Estimated by a model fitted to DFT

With ML-estimated r2SCAN+rVV10, we obtain for the CuS2(100)/BaSnO3(100) interface (remark: this method failed a lab check: work of separation) an ideal work of separation of 0.7 J m-2.

With ML-estimated r2SCAN+rVV10, we obtain for the CaO2H2(0001)/rhombohedral MoS2(0001) interface an ideal work of separation of 0.3 J m-2.

With ML-estimated r2SCAN+rVV10, we obtain for Tl(0001)/rutile-type GeO2(110) (remark: this method failed a lab check: a work of adhesion's change between two substrates) an ideal work of separation of 0.7 J m-2.

Calculations on the YPt2(111)/K2Se(111) interface with ML-estimated r2SCAN+rVV10 (remark: this method failed a lab check: work of separation) yield an ideal work of separation of 1.1 J m-2.

With ML-estimated r2SCAN+rVV10, we obtain for the Zr2Si(101)/Ti4O5(100) interface an ideal work of separation of 2.8 J m-2.

Calculations on the HfSiS(001)/ZnV2O6(10-1) interface with ML-estimated r2SCAN+rVV10 (remark: this method failed a lab check: work of separation) yield an ideal work of separation of 0.4 J m-2.

With ML-estimated r2SCAN+rVV10, we obtain for the HoTl(110)/Ba3SnO(110) interface an ideal work of separation of 1.1 J m-2.

Calculations on Ag(001)/BaF2(110) with ML-estimated r2SCAN+rVV10 (remark: this method failed a lab check: a work of adhesion's change between two substrates) yield an ideal work of separation of 0.4 J m-2.

With ML-estimated r2SCAN+rVV10, we obtain for the BaNbO3(100)/Ni3Se2(10-11) interface an ideal work of separation of 1.6 J m-2.

Calculations on Pm-3n V3Sn(111) on I4/mmm Pt2Si(101) with ML-estimated r2SCAN+rVV10 yield an ideal work of separation of 4.2 J m-2.

Calculations on the NdPt2(111)/CdTe(111)A interface with ML-estimated r2SCAN+rVV10 (remark: this method failed a lab check: work of separation) yield an ideal work of separation of 1.8 J m-2.

Calculations on RuAl(110)/Bi2O3(010) with ML-estimated r2SCAN+rVV10 (remark: this method failed a lab check: a work of adhesion's change between two substrates) yield an ideal work of separation of 1.2 J m-2.

With ML-estimated r2SCAN+rVV10, we obtain for the Li2S(111)/Ge(111) interface an ideal work of separation of 0.5 J m-2.

Calculations on the ThCl4(100)/hexagonal CdSe(0001)A interface with ML-estimated r2SCAN+rVV10 yield an ideal work of separation of 0.5 J m-2.

Calculations on P6/mmm TiB2(10-12) on I4/mmm NbPd3(001) with ML-estimated r2SCAN+rVV10 yield an ideal work of separation of 4.4 J m-2.

With ML-estimated r2SCAN+rVV10, we obtain for P63/mmc Cd(10-10) on P63/mmc WSe2(0001) (remark: this method failed a lab check: work of separation) an ideal work of separation of 0.4 J m-2.